Estimated by a model fitted to DFT

| crystal | method | ideal work of separation [J m-2] |
|---|---|---|
| F-43m GaSb(110) on Pnma LaYO3(100) | ML-estimated r²SCAN+rVV10 | 1.2 |